Estimates, from a fitted model

# ML-estimated elastic constant C11 [GPa]; ML-estimated Young's modulus [GPa]; ML-estimated Debye temperature [kelvins]; ML-estimated heat of formation [eV atom⁻¹]; ML-estimated thermal conductivity [W/(m K)]
FeMn5NdAs6 [P6/mmm, No. 191] is 139, 123, 320, -0.52, 3.3
MoTaV is 340, 185, 326, -0.11, 48
TmCl3O12 is 48.5, 37.3, 283, -0.62, 1.8
Co2CeB2C is 322, 236, 500, -0.53, 10
Al0.8Co6.32Mo0.088W0.792 is 281, 265, 460, -0.09, 19
Ti0.52In0.48 is 177, 151, 346, -0.23, 24
Na2TePIBr12 is 16.1, 12.2, 117, -0.66, 0.46
In2.4Hf0.4F1.6 is 83, 49.4, 181, -1.58, 12